Crystal	Functional	Remark	Result
cubic NaF(100)/cubic Tm$_2$O$_3$(110) junction	ML-r²SCAN+rVV10 with HSE06 band edges	4f levels left out	band offset VBM(NaF) − VBM(Tm$_2$O$_3$) -3.28 eV
orthorhombic MgSiN$_2$(010)/cubic SrSe(100) junction	ML-r²SCAN+rVV10 with HSE06 band edges	-	band offset VBM(MgSiN$_2$) − VBM(SrSe) -1.00 eV
trigonal Hf$_2$N$_2$S(01$\bar{1}$1)/hexagonal MgTe(10$\bar{1}$0) junction	ML-r²SCAN+rVV10 with HSE06 band edges	-	band offset VBM(Hf$_2$N$_2$S) − VBM(MgTe) -0.12 eV
Fm-3m SrCl2(111) on Pnma LaLuO3(111)	ML-r²SCAN+rVV10 with HSE06 band edges	-	band offset VBM(SrCl$_2$) − VBM(LaLuO$_3$) -1.22 eV
cubic SrN$_2$O$_6$(100)/tetragonal BaZnF$_4$(112) junction	ML-r²SCAN+rVV10 with HSE06 band edges	-	band offset VBM(SrN$_2$O$_6$) − VBM(BaZnF$_4$) 0.91 eV
tetragonal MgF$_2$(101)/cubic BP(111)B junction	ML-r²SCAN+rVV10 with HSE06 band edges	-	band offset VBM(MgF$_2$) − VBM(BP) -5.29 eV
Fm-3m PbF2(111) on Ia-3 Sc2O3(110)	ML-r²SCAN+rVV10 with HSE06 band edges	-	band offset VBM(PbF$_2$) − VBM(Sc$_2$O$_3$) -0.38 eV
C2/c Ba2ZnO3(001) on Fd-3m Si(100), fit 3	ML-r²SCAN+rVV10 with HSE06 band edges	-	band offset VBM(Ba$_2$ZnO$_3$) − VBM(Si) -2.81 eV
anti-Ruddlesden–Popper Ca$_4$Bi$_2$O(001)/tetragonal Na$_2$HgO$_2$(001) junction, coincidence cell 2	ML-r²SCAN+rVV10 with HSE06 band edges	-	band offset VBM(Ca$_4$Bi$_2$O) − VBM(Na$_2$HgO$_2$) 2.95 eV
cubic NaBr(100)/rhombohedral RbDyO$_2$(10$\bar{1}$1) junction, coincidence cell 3	ML-r²SCAN+rVV10 with HSE06 band edges	4f levels left out	band offset VBM(NaBr) − VBM(RbDyO$_2$) -1.02 eV
tetragonal PbTiO$_3$(210)/rhombohedral Al$_2$O$_3$(01$\bar{1}$2) junction	ML-r²SCAN+rVV10 with HSE06 band edges	-	band offset VBM(PbTiO$_3$) − VBM(Al$_2$O$_3$) 1.58 eV
pyrochlore Lu$_2$Sn$_2$O$_7$(110)/cubic SrZrO$_3$(100) junction	ML-r²SCAN+rVV10 with HSE06 band edges	-	band offset VBM(Lu$_2$Sn$_2$O$_7$) − VBM(SrZrO$_3$) -0.71 eV
hexagonal InN(11$\bar{2}$0)/fluorite CaF$_2$(110) junction	ML-r²SCAN+rVV10 with HSE06 band edges	-	band offset VBM(InN) − VBM(CaF$_2$) 4.23 eV
F-43m GaSb(110) on Fm-3m SrF2(111)	ML-r²SCAN+rVV10 with HSE06 band edges	-	band offset VBM(GaSb) − VBM(SrF$_2$) 5.83 eV
cubic CdS(100)/orthorhombic CaTiO$_3$(100) junction	ML-r²SCAN+rVV10 with HSE06 band edges	-	band offset VBM(CdS) − VBM(CaTiO$_3$) 1.72 eV
rhombohedral LaCuO$_2$(01$\bar{1}$2)/tetragonal PrOBr(001) junction	ML-r²SCAN+rVV10 with HSE06 band edges	4f levels left out	band offset VBM(LaCuO$_2$) − VBM(PrOBr) 2.40 eV
R-3m KTbS2(10-14) on Pnma GeSe(100)	ML-r²SCAN+rVV10 with HSE06 band edges	4f levels left out	band offset VBM(KTbS$_2$) − VBM(GeSe) -1.22 eV
rhombohedral CdCl$_2$(0001)/rock-salt LiI(100) junction	ML-r²SCAN+rVV10 with HSE06 band edges	-	band offset VBM(CdCl$_2$) − VBM(LiI) -2.72 eV
hexagonal MoTe$_2$(0001)/orthorhombic Sr$_2$Ta$_2$O$_7$(010) junction	ML-r²SCAN+rVV10 with HSE06 band edges	-	band offset VBM(MoTe$_2$) − VBM(Sr$_2$Ta$_2$O$_7$) 2.27 eV
rhombohedral MgTiO$_3$(10$\bar{1}$4)/hexagonal SrCuAs(0001) junction, coincidence cell 3	ML-r²SCAN+rVV10 with HSE06 band edges	-	band offset VBM(MgTiO$_3$) − VBM(SrCuAs) -4.87 eV
cubic RbF(100)/cubic SrTiO$_3$(110) junction, coincidence cell 4	ML-r²SCAN+rVV10 with HSE06 band edges	-	band offset VBM(RbF) − VBM(SrTiO$_3$) -2.31 eV
spinel ZnCr$_2$O$_4$(100)/tetragonal Sr$_4$As$_2$O(001) junction	ML-r²SCAN+rVV10 with HSE06 band edges	-	band offset VBM(ZnCr$_2$O$_4$) − VBM(Sr$_4$As$_2$O) -2.19 eV
orthorhombic GeSe(100)/orthorhombic BaCu$_2$Se$_2$(001) junction	ML-r²SCAN+rVV10 with HSE06 band edges	-	band offset VBM(GeSe) − VBM(BaCu$_2$Se$_2$) -0.22 eV
cubic Rb$_2$O(100)/cubic GeTe(100) junction, coincidence cell 3	ML-r²SCAN+rVV10 with HSE06 band edges	-	band offset VBM(Rb$_2$O) − VBM(GeTe) -0.27 eV
cubic Si(110)/hexagonal BeO(10$\bar{1}$0) junction	ML-r²SCAN+rVV10 with HSE06 band edges	-	band offset VBM(Si) − VBM(BeO) 4.36 eV
columbite CaNb$_2$O$_6$(100)/rhombohedral AlF$_3$(10$\bar{1}$1) junction	ML-r²SCAN+rVV10 with HSE06 band edges	-	band offset VBM(CaNb$_2$O$_6$) − VBM(AlF$_3$) 5.47 eV
chalcopyrite CuBS$_2$(101)/orthorhombic Ag$_2$SiO$_3$(010) junction	ML-r²SCAN+rVV10 with HSE06 band edges	-	band offset VBM(CuBS$_2$) − VBM(Ag$_2$SiO$_3$) 0.60 eV
Fm-3m SrF2(110) on Fm-3m PbPo(111)	ML-r²SCAN+rVV10 with HSE06 band edges	-	band offset VBM(SrF$_2$) − VBM(PbPo) -5.30 eV
cubic SrTiO$_3$(100)/α-SrBr$_2$(110) junction	ML-r²SCAN+rVV10 with HSE06 band edges	-	band offset VBM(SrTiO$_3$) − VBM(SrBr$_2$) -0.60 eV
zinc-blende ZnTe(100)/cubic KHgF$_3$(100) junction	ML-r²SCAN+rVV10 with HSE06 band edges	-	band offset VBM(ZnTe) − VBM(KHgF$_3$) 1.67 eV
R-3m CaCN2(11-20) on P21/m HfSe3(001)	ML-r²SCAN+rVV10 with HSE06 band edges	-	band offset VBM(CaCN$_2$) − VBM(HfSe$_3$) 0.17 eV
tetragonal InGaAs$_2$(112) [zincblende (110)]/zinc-blende ZnTe(110) junction	ML-r²SCAN+rVV10 with HSE06 band edges	-	band offset VBM(InGaAs$_2$) − VBM(ZnTe) 0.33 eV